# Output of a DFT surrogate for possibly hypothetical materials (not simulated directly)

Np(VO4)F (P21/c)
functional: ML-r²SCAN and HSE06
electronic part of the relative permittivity (ε_el): 4.3

ScSb/4H-SiC(000-1) contact
functional: ML-DFT-r2SCAN
interfacial energy per unit area (γ_int): 1.7 J m-2

amorphous As46Te34S20
functional: ML-r²SCAN+D3
remark: a learned potential made the glass
energy of formation: 0.1 eV per atom

BaTiO3/La0.5Y0.5ScO3 on Ba0.5Pb0.5Sn0.5Ti0.5O3(001)
functional: an ML model of a dielectric-dependent hybrid+SOC
remark: this method failed a lab check
valence-band edge of BaTiO3 above that of La0.5Y0.5ScO3: 0.3 eV

Bi2Te3(0001)/Sc4C3(110) heterostructure
functional: ML-r²SCAN+rVV10 with HSE06 band edges
valence-band edge of Bi2Te3 above that of Sc4C3: -0.9 eV

rhombohedral FeCo3Ge (R3m, no. 160), (10-14) face
functional: ML-RPBE
N adsorption energy (RPBE): -0.5 eV

orthorhombic AgAsSe3 (P212121, no. 19)
functional: ML-r²SCAN+rVV10
ΔH_f: -0.1 eV per atom

TaSi2(0001) covered by BaAu2P4(001)
functional: ML-r²SCAN+rVV10
remark: this method failed a lab check
work of separation per unit area: 2.2 J m-2

rhombohedral Cu3VSeS3 (R3m, no. 160)
functional: ML-HSE06+D3
predicted bandgap: 1.9 eV

cubic Sr2Pb (Fm-3m, no. 225), strontium monovacancy, under the most favorable growth conditions for the defect
functional: ML-r²SCAN with HSE06 band edges
remark: further charges may be stable
formation energy with the Fermi level at midgap: 1.5 eV

AlP/Al0.625Ga0.375P0.75Sb0.25 heterojunction grown on Si0.40625Ge0.59375(001)
functional: ML-HSE06+SOC
remark: this method failed a lab check
conduction-band edge of Al0.625Ga0.375P0.75Sb0.25 above that of AlP: 0.4 eV

orthorhombic ThRh2In2 (Cmc21, no. 36)
functional: ML-DFT-r2SCAN
shear modulus of elasticity: 31 GPa

cubic Ca2MgMoO6 (Fm-3m, no. 225), neutral oxygen monovacancy, O-rich limit
functional: ML-DFT-HSE06
defect formation energy: 4.5 eV

orthorhombic Hf3Ni4Si4 (Immm, no. 71)
functional: ML-DFT-r2SCAN
bulk elastic modulus: 189 GPa

orthorhombic MgGe2Se5 (C2221, no. 20), (001) face, from the bulk band edges
functional: ML-r²SCAN+rVV10
ionization potential: 6.1 eV

a-(ZnO)0.71(WO3)0.19(SiO2)0.1
functional: ML-r²SCAN+rVV10
remark: a learned potential made the glass
modulus of elasticity in tension: 70 GPa

rhombohedral CuZn2SnSe4 (R3m, no. 160)
functional: ML-r²SCAN+rVV10
bulk elastic modulus: 61 GPa

monoclinic FrBaTaS4 (P21/m, no. 11), substitutional promethium on the francium site
functional: ML-r²SCAN+rVV10 with HSE06 band edges
remark: further charges may be stable; 4f levels left out
donor level (+/0) above E_v: 2.9 eV

amorphous As21Sb20Te36Se23
functional: ML-r²SCAN+rVV10
remark: a learned potential made the glass
dens.: 5.4 g cm⁻³

CdBr2(0001) [4H polytype]/Ba3P2O8(0001) heterostructure
functional: ML-r²SCAN+rVV10 with HSE06 band edges
valence-band edge of CdBr2 above that of Ba3P2O8: -2.4 eV

orthorhombic CaNiS2 (Pnma, no. 62)
functional: ML-DFT-r2SCAN
isotopically pure average lattice thermal conductivity at room temperature (r2SCAN, BTE): 2.9 W m-1 K-1

rhombohedral Al6Cr7 (R-3m, no. 166), neutral aluminum monovacancy, Al-rich limit
functional: ML-DFT-r2SCAN
defect formation energy: 2.0 eV

InAlAs (In fraction 0.5625)/GaSb heterojunction grown on In0.25Al0.75As(001)
functional: ML-HSE06+SOC
remark: this method failed a lab check
conduction-band edge of GaSb above that of In0.5625Al0.4375As: 0.3 eV

cubic ordered Hg0.25Cd0.75O (Pm-3m, no. 221), (111) face
functional: ML-DFT-r2SCAN
WF: 5.3 eV